Read every value below as a machine-learned estimate of what the stated method would give, not as a calculation or measurement. Some random noise has been added.

For reference, the ML-predicted r2SCAN interface segregation energy for the VN/Si(001) interface with a single tellurium atom replacing Si (remark: an idealized interface) is about -2.97 eV.
For the aluminum interstitial sitting between the Be5Au film and the Si(110) surface (remark: an idealized interface), the segregation energy (negative when the best interface site is more stable than a site inside the semiconductor) at the ML-predicted r2SCAN level of theory is about -1.8 eV.
The ML-predicted r2SCAN number for the segregation energy (best interface site versus semiconductor bulk, negative values favour pile-up) of substitutional sulfur at an interface site in the GdSi/Ge(001) stack (remark: an idealized interface) is -6.8 eV.
Q: What is the ML-predicted r2SCAN segregation energy (final minus initial energy as the dopant leaves the semiconductor interior for the best interface site) for one tantalum atom in an interstitial position at the interface between Ru and Ge(111) (remark: an idealized interface)? A: about -4.0 eV.
